Surrogate-model predictions

At the ML-predicted r²SCAN+rVV10 level, the LaCuO3(11-20)/SrMg2N2(0001) interface (remark: this method failed a lab check: work of separation) shows a W_sep of 1.8 J/m2.
At the ML-predicted r²SCAN+rVV10 level, the Ga(100)/Yb(111) interface shows a W_sep of 2.1 J/m2.